ML-estimated energy gap of Na3WBr0.15Cl0.85O4 at 300 K: 4.8 eV

The ML-estimated forbidden gap of Bi3InO6 is 3.28 electron volts.

Example 2.3. Ag2Ge2Sr3Te8 has an ML-estimated band gap energy of 0.77 eV.

Does anyone have the ML-estimated band gap E_g of Ba2.33Sr0.67V2O8 handy?
It's 3.49 electronvolts.

% Nb3O12RbW2: ML-estimated band gap = 1.96 eV

As for MnN9Re2, its ML-estimated band gap is 2.25 eV.

AgBr0.5F0.5 (RT): ML-estimated band gap = 2.26 eV

fwiw the ML-estimated bandgap of GdRbTe3Zn is 2.1 eV

The ML-estimated forbidden gap of NaInSe1.74S0.26 (room temperature) is 2.66 eV.

For the model, Sn0.9Mo0.1O2 gets an ML-estimated band gap of 3.60 electronvolts.

IIRC the ML-estimated bandgap of Cd0.7Mg0.3Te is around 2.0 electronvolts.

Property summary for Fe2Se4Zn (space group Fd-3m, cubic): ML-estimated band gap, 0.79 eV.

LiMgP0.94V0.06O4 has a room-temperature ML-estimated band gap of 3.17 eV.

ErO12P3Pb3 features an ML-estimated band gap of 4.3 eV.

Sn0.15F0.2Co0.85S0.8's ML-estimated band gap is 0.74 eV.

Sr3Sn0.04Ti0.96O5 is characterized by an ML-estimated band-gap energy of 4.68 electron-volts.